Surrogate-model predictions

1. GeO2 [P3121], Se migration by the interstitial mechanism, α-quartz, charge 0: estimated hybrid DFT (HSE06) migration barrier 0.97 eV
2. bixbyite In2O3 [Ia-3, No. 206], Ru_i diffusion, q = +1: ML-estimated hybrid DFT (HSE06) migration barrier 1.31 eV
3. SiC [P63mc], In migration by the interstitial mechanism, 4H, charge -1: ML-estimated hybrid DFT (HSE06) migration barrier 1.98 eV
4. hcp Ru [P63/mmc, No. 194], migration of the Cu_Ru–V_Ru pair: surrogate DFT (r2SCAN) migration barrier 2.09 eV